monolayer WSSe (S side down) on Mo(110)
functional: ML-r2SCAN+rVV10 with HSE06 band edges
remark: this method failed a lab check
barrier height ΦBn: 0.6 eV

MgSe (#186), Mg vacancy
functional: ML-hybrid DFT (HSE06)
remark: further charges may be stable
(0/−) defect level above the top of the valence band: 1.4 eV

LaCrTeO6 (#163), Cr_Te + Te_Cr antisite pair, charge: 0
functional: ML-r2SCAN+U
total energy change on exchanging the positions of two nearby atoms: 2.5 eV

junction between GeSn (3.125% Sn) and ZnCdS (43.75% Zn), (001) orientation, at the in-plane lattice constant of Si0.375Ge0.625
functional: ML-HSE06 + spin-orbit coupling
remark: this method failed a lab check
conduction-band offset (Zn0.4375Cd0.5625S minus Ge0.96875Sn0.03125): -0.3 eV

ZnCdHg2Te2S2 (#14), La on the Hg site
functional: an ML model of the study of a defect (r2SCAN, against HSE06's band edges, with one trapped carrier's self-interaction removed)
remark: further charges may be stable
ΔHf of the defect at EF = E_VBM + Eg/2 in its most favorable growth limit: 1.2 eV

omega-phase Ti, gallium dissolved at low concentration
functional: ML-DFT (r2SCAN)
solution energy referenced to the solute's elemental chemical potential: -1.1 eV

La4FeCu3Bi12 (#1)
functional: ML-DFT (r2SCAN)
bulk modulus B: 55 GPa

(0001) Cs3C14 surface (#164)
functional: ML-r2SCAN+rVV10
E_vac − EF: 2.4 eV

(100) GeO2 surface (#227), from the bulk band edges
functional: ML-hybrid DFT (HSE06)
ionization energy: 9.2 eV

amorphous SiO2/HfO2 stack with an oxide layer whose cations are 75% dysprosium and 25% lithium
functional: ML-DFT (r2SCAN)
remark: a learned potential made the glass; this method failed a lab check; the HfO2 is largely crystalline
ΔVT: -0.57 V

Cs3AlCu3Bi2Sb (#89)
functional: ML-hybrid DFT (HSE06)
estimated band gap: 1.1 eV

Ba2Ge (#225)
functional: ML-DFT (r2SCAN)
CBM effective mass: 0.3 m0

Si(111)–ScAg4 interface
functional: ML-DFT (r2SCAN)
interface energy: 0.4 J m⁻²

Y-terminated YB2(0001) (aluminium diboride structure) with a Cu(111) overlayer
functional: ML-r2SCAN+rVV10
remark: this method failed a lab check
work of separation (WoS): 3.2 J m⁻²

Cs5GeP3 (#107)
functional: ML-hybrid DFT (HSE06)
estimated band gap: 1.3 eV

AuNpCl6 (#12)
functional: ML-r2SCAN+rVV10
heat of formation: -1.4 eV per atom

(221) Ti5N6 surface (#67)
functional: ML-DFT (r2SCAN)
E_vac − EF: 3.5 eV

SrCuAu2 (#63)
functional: ML-DFT (r2SCAN)
electron-phonon resistivity at 300 K: 17 uOhm cm

fcc Rh, manganese dissolved at low concentration
functional: ML-DFT (r2SCAN)
solution energy referenced to the solute's elemental chemical potential: -0.8 eV

K2Sr3In3As7 (#1)
functional: ML-r2SCAN+rVV10
orientation-averaged linear expansion coefficient α(300 K): 15 ppm/K

4H-SiC/a-Sc0.7Si0.3O1.65 interface
functional: ML-r2SCAN with hybrid band edges
remark: a learned potential made the glass; this method failed a lab check
conduction-edge offset (Sc0.7Si0.3O1.65 minus 4H-SiC): 1.3 eV

alpha-Ta, calcium dissolved at low concentration
functional: ML-DFT (r2SCAN)
solution energy referenced to the solute's elemental chemical potential: 3.0 eV

a-Al2O3–Mo3Ag interface, interfacial oxygen 4.5 nm⁻²
functional: ML-DFT (r2SCAN)
remark: a learned potential made the glass
unrelaxed interfacial separation energy per unit area: 2.0 J m⁻²

HgB12N6H8Br2 (#2)
functional: ML-r2SCAN and r2SCAN+rVV10
low-frequency dielectric constant: 4.9

InAs(110)–OsB2 interface
functional: ML-DFT (r2SCAN)
interface energy: 1.6 J m⁻²

Zr2InV (#123)
functional: ML-DFT (r2SCAN)
rigidity modulus: 43 GPa

Bi2ZnO6 (#136)
functional: ML-DFT (r2SCAN)
electron-phonon resistivity at 300 K: 54 uOhm cm

Ca2LaAu2 (P4/mbm)
functional: ML-DFT (r2SCAN)
estimated band gap: 0.0 eV

Li2Ba2TeO6 (#166)
functional: ML-DFT (r2SCAN)
rigidity modulus: 43 GPa

chalcopyrite CuAlTe2
functional: ML-DFT (r2SCAN)
high-frequency dielectric constant ε∞ (r2SCAN): 9

(110) ScCo2RuEr2 surface (#65)
functional: ML-RPBE
Ead of N using RPBE: -1.5 eV

PuHSBr (#160)
functional: ML-r2SCAN+rVV10
hole effective mass mh*: 6 m0